# Approximate values from a learned model (not calculations)

| crystal | functional | remark | Schottky barrier height for electrons [eV] |
|---|---|---|---|
| YPb2 contact on 4H-SiC (000-1) | ML-r2SCAN with HSE06 band edges | this method failed a lab check | 2.1 |